# ML estimates for materials that may not exist (not calculations)

When Fd-3m ScNi2(111) on P3221 SiO2(01-11), fit 2 is calculated with ML-r²SCAN+rVV10 with HSE06 band edges (remark: this method failed a lab check), the electron injection barrier is 2.4 eV.